Machine-learning estimates, not calculations

Formula, Space group, System, Method, Result
4H-SiC, "P63mc, no. 186", pair made of a vanadium-on-C substitution and K in an interstitial position, surrogate HSE, binding energy E_b for vanadium_C⁰ + K_i⁺¹ → (vanadium_C–K_i)⁺¹ (positive = bound) 0.49 eV
wurtzite AlN, -, arsenic substituting for nitrogen next to tin in place of one aluminum atom, ML-predicted HSE06, binding energy of the +1 complex 0.24 eV
InGaZnO4, P2/m, "one K atom in place of a host Ga atom paired with Hf occupying one In site at nearest-neighbour distance, an ordered alloy", estimated HSE06, binding energy of the neutral pair 2.47 eV
monoclinic HfO2, -, Se on O's site next to Y on Hf's site, estimated HSE06, fixed-charge binding energy for Se_O(+2) + Y_Hf(-1) → Se_O–Y_Hf(+1) 0.75 eV
bixbyite In2O3, -, La substituting for In adjacent to substitutional Be on the In site, ML-predicted HSE06, equilibrium binding energy at the host's own trapped hole's level 0.53 eV
θ-Al2O3, C2/m, interstitial H atom directly beside one C atom in an interstitial position, ML-predicted HSE06, E_B (neutral) 2.65 eV
β-Si3N4, -, tellurium on the nitrogen site paired with interstitial oxygen, ML-HSE06, neutral binding energy 4.38 eV
zinc-blende BN, -, nearest-neighbor pair of Zr substituting for B and Mn replacing a B atom, estimated HSE06, binding energy for Mn_B(-1) + Zr_B(-1) → Mn_B–Zr_B(-2) 0.92 eV
wurtzite ZnO, -, Be on Zn's site next to interstitial H, ML-predicted HSE06, binding energy (positive if they attract) (Be_Zn(0) + H_i(+1) → Be_Zn–H_i(+1)) 0.42 eV
β-Ga2O3, -, Ge_Ga-Be_i pair, surrogate HSE06, complex binding energy for total charge +3 -0.7 eV
monoclinic ZrO2, P21/c, Ag_Zr-Mg_Zr complex, ML-HSE06, reaction energy gain for Ag_Zr(-3) + Mg_Zr(-2) → Ag_Zr–Mg_Zr(-5) -0.83 eV
zinc-blende BAs, -, Nb on B's site next to Sr on B's site, ML-HSE06, fixed-charge binding energy (q = +2) 0.5 eV
diamond cubic Si, -, nearest-neighbor pair of a Zn atom occupying a Si site and Be replacing a Si atom, ML-estimated HSE06, binding energy of the 0 complex 1.5 eV
α-quartz SiO2, -, nearest-neighbor pair of interstitial H and substitutional Nb on the Si sublattice, ML-predicted HSE06, binding energy (positive if they attract) (Nb_Si(-1) + H_i(-1) → Nb_Si–H_i(-2)) -0.11 eV
zinc-blende GaAs, -, first-neighbour pair formed by Cl on the As sublattice and one C atom in place of a host As atom, ML-predicted HSE06, pair binding energy (C_As(-1) + Cl_As(0) → C_As–Cl_As(-1)) 0.22 eV
cubic GaP, -, nearest-neighbor pair of Te in place of one P atom and Ta substituting for Ga, ML-HSE06, pair binding energy (Ta_Ga(+1) + Te_P(+1) → Ta_Ga–Te_P(+2)) -0.21 eV
quartz-type GeO2, -, Li occupying one Ge site and a vacant Ge site on neighbouring sites, ML-HSE06, binding energy (positive if they attract) (between neutral defects) 2.96 eV
"Hf0.5Zr0.5O2 in hafnia's polar orthorhombic form, with Hf and Zr in alternate (001) planes", -, Fe_Hf substitution next to a N_i interstitial, ML-predicted HSE06, binding energy of the pair in charge state +4 1.16 eV
bulk 2H-WSe2, -, one Ca atom in place of a host W atom as a nearest neighbour of the Hf-on-W substitution, ML-predicted HSE06, binding energy (positive if they attract) (Ca_W(-1) + Hf_W(-1) → Ca_W–Hf_W(-2)) 0.44 eV
wurtzite GaN, -, substitutional S on the N site and one C atom in an interstitial position side by side, ML-predicted HSE06, binding energy (Fermi level at the valence band's top) -1.42 eV
zinc-blende InP, F-43m, complex of the O_P substitutional defect and one Ga atom in place of a host P atom at nearest-neighbour separation, ML-estimated HSE06, pair binding energy at total charge 0 0.65 eV
ceria (CeO2), -, Ta atom occupying a Ce site next to substitutional Te on the O sublattice, ML-predicted HSE06, binding energy (positive if they attract) (Ta_Ce(-1) + Te_O(0) → Ta_Ce–Te_O(-1)) 1.24 eV
molybdenite (MoS2), P63/mmc, Li_Mo-Sc_Mo complex, ML-HSE06, binding energy (positive if they attract) (Fermi level at mid-gap) 0.35 eV
rutile SnO2, -, substitutional Ge on the Sn site next to Cu occupying one Sn site, estimated HSE06, binding energy at E_F = mid-gap 0.3 eV